Learned estimates of DFT results for materials that may not exist (not simulated directly)

Compound	Space group	Theory	Plasma frequency ωp [eV]
Al3Fe7Pt7Rh15	Cmme	ML-r2SCAN	3.3